Approximate values from a learned model for possibly hypothetical materials:

ML-r2SCAN+rVV10 gives C10H6F4I2N2S (P-1) a cohesive energy Ec including the spin-orbit interaction of 4.67 eV/atom.
ML-r²SCAN predicts that Zr3PdPt2FeGa2 (Amm2) has a cohesive energy Ec including the spin-orbit interaction of 5.42 eV/atom.